Machine-learning estimates, not calculations

ZrSiO4 (I41/amd), interstitial Li adjacent to an extra C atom between lattice sites by estimated HSE06 → binding energy of the 0 complex 1.12 eV
corundum (Al2O3), nearest-neighbor pair of interstitial hydrogen and substitutional iron on the aluminum sublattice by estimated HSE06 → complex binding energy for total charge +1 0.2 eV
bulk 2H-WSe2, Ti at a site normally held by W next to the Si_W substitutional defect by surrogate HSE06 → energy gain upon Si_W(0) + Ti_W(-1) → Si_W–Ti_W(-1) 0.19 eV
zinc-blende SiGe (F-43m), first-neighbour pair formed by S occupying one Si site and the P-on-Ge substitution, an ordered alloy by ML-predicted HSE06 → pair binding energy at total charge -1 1 eV